compound  space group  case  functional  remark  result
AlIn7P8  F-43m  carbon replacing phosphorus (C_P)  ML-HSE06  further charges may be stable  acceptor ionization energy (0/−1) 0.1 eV
Cl5Cs2U  Pnma  -  ML-r²SCAN+U  -  effective mass of electrons 9 m₀
Cr(110)/Mo2B(101)  -  -  ML-r²SCAN+rVV10  this method failed a lab check  work of separation 4.6 J/m^2
IrO2(110) grown on YOF(0001)  -  -  ML-r²SCAN+rVV10  this method failed a lab check  work of separation 1.0 J/m^2
HgSe4SiZn  I-4  (100) surface  ML-r²SCAN  -  specific surface energy 0.4 J/m^2
Bi2O3(010) grown on PtP2(110)  -  -  ML-r²SCAN+rVV10 with HSE06 band edges  -  valence band offset E_v(Bi2O3) − E_v(PtP2) -1.1 eV
In0.125Al0.5Ga0.375As0.5625P0.4375/InxGa1−xAs (x = 0.875) heterojunction, strained to InP (001)  -  -  ML-HSE06 + spin-orbit coupling  this method failed a lab check  conduction band offset E_c(In0.875Ga0.125As) − E_c(In0.125Al0.5Ga0.375As0.5625P0.4375) -0.8 eV
V(110) deposited on MgV2O6(001)  -  -  ML-r²SCAN+rVV10 with HSE06 band edges  this method failed a lab check  n-type SBH 0.5 eV
Sn2TiO6  P42/mnm  (110) surface  ML-RPBE  -  adsorption energy of CO calculated with the RPBE functional -0.5 eV
Au2F8Fe  C2/m  -  ML-r²SCAN+U+rVV10  -  predicted band gap 0.0 eV
CrO6OsSr2  P2_1/m  (001) surface, from the bulk band edges  ML-r²SCAN+U  -  VBM depth below vacuum 3.7 eV
Ba2Bi2MgYb  P-4m2  -  ML-HSE06  -  predicted band gap 0.6 eV